Machine-learning estimates for possibly hypothetical materials

| formula | symmetry | system | theory | remark | result |
|---|---|---|---|---|---|
| tin iridium telluride SnIrTe | P2_1/c | T/K = 300 | ML-r2SCAN | - | lattice thermal conductivity without isotope scattering 14.9 W/(m·K) |
| cubic CuS2(100)/tetragonal Ba2PbO4(001) | - | - | ML-r2SCAN+rVV10 with HSE06 band edges | this method failed a lab check | φBn 1.24 eV |
| crystalline Ti3WN4 on amorphous HfO2 | - | - | ML-r2SCAN | a learned potential made the glass; this method failed a lab check | gate electrode EWF 3.70 eV |
| Ni3(PO4)2 | P-1 | (Ni_P + P_Ni) defect complex, charge: 0 | ML-r2SCAN+U | - | formation energy of a pair of neighbouring anti-site defects 4.34 eV |
| calcium titanium oxide Ca3TiO5 | I4/m | - | ML-r2SCAN | without LO-TO splitting | highest optical phonon frequency at Γ 751 cm^-1 |
| Si(111) contacted by ZrBi, with interfacial Ba | - | - | ML-r2SCAN | - | interface energy 0.28 J/m2 |
| Hf21.7Sc13.9O64.3 glass | - | - | ML-r2SCAN | a learned potential made the glass | static dielectric constant 19.9 |
| strontium rhodium platinum fluoride Sr2RhPtF | P4/mmm | - | ML-r2SCAN+rVV10 | - | bulk elastic modulus 83 GPa |
| scandium chromium ruthenium fluoride ScCr7Ru8F48 | R-3 | - | ML-HSE06 | - | predicted VBM–CBM gap 1.48 eV |
| AlGaN2(0001) contacted by ZrAg | - | - | ML-r2SCAN with HSE06 band edges | this method failed a lab check | φBn 1.49 eV |
| film of hexagonal BeO(10-10) on cubic Ge(100) | - | - | ML-r2SCAN+rVV10 | this method failed a lab check | interfacial work of separation 0.55 J/m2 |
| Na3Cd2P5O16 | P2/c | - | ML-r2SCAN | - | effective mass of electrons 0.55 mₑ |
| film of cubic NaF(100) on cubic BAs(110) | - | - | ML-r2SCAN+rVV10 with HSE06 band edges | - | band offset VBM(film) − VBM(substrate) -2.98 eV |
| film of hexagonal Mg(10-11) on hexagonal WS2(0001) | - | - | ML-r2SCAN+rVV10 | this method failed a lab check | interfacial work of separation 0.49 J/m2 |
| CoBiTeO6 | P-1 | (Bi_Te + Te_Bi) defect complex, charge: 0 | ML-r2SCAN | - | formation energy of a pair of neighbouring anti-site defects 2.66 eV |
| AlSb/In0.4375Al0.5625As0.125Sb0.875 heterojunction, strained to In0.125Al0.875Sb (110) | - | - | ML-HSE06+SOC | this method failed a lab check | band offset VBM(first layer) − VBM(second layer) -0.17 eV |
| Sc-Ag-Zn compound ScAg8Zn2 | C2/m | (010) face | ML-r2SCAN | - | WF 4.28 eV |
| HgMg4Te4 | R3m | - | ML-r2SCAN | - | E_f -0.87 eV/atom |
| amorphous Al2O3 with a largely disordered Mg overlayer | - | - | ML-r2SCAN | a learned potential made the glass | work of adhesion Wad for rigid separation 1.93 J/m2 |
| Fe2MnSi | F-43m | (111) surface | ML-r2SCAN | - | WF 3.84 eV |
| film of orthorhombic AlInN2(100) [wurtzite (11-20)] on cubic GaAs(111)A, fit 2 | - | - | ML-r2SCAN+rVV10 with HSE06 band edges | - | band offset VBM(film) − VBM(substrate) -1.32 eV |
| magnesium tantalum titanium nitride Mg3Ta5Ti2N8 | P6_3mc | (10-11) face | ML-r2SCAN | - | specific surface energy 2.26 J/m2 |
| Lu-Ir-In compound LuIr2In | Fm-3m | (210) face | ML-r2SCAN | - | WF 3.80 eV |
| NaMoGeP3 | P3m1 | - | ML-r2SCAN+rVV10 | - | E_f -0.37 eV/atom |